The room-temperature ML-estimated optical refractive index of SmEu1.4Y5.6O12 comes to 1.85. Update: As2 Ge1 Mg1 ML-estimated refraction index is 3.29.